Estimated by a model fitted to DFT

ML-estimated HSE06 run on C (Fd-3m), Si_C-F_i pair (remark: shallow levels aren't counted) finished: energy of the 0/-1 transition below the conduction band bottom = 4.53 eV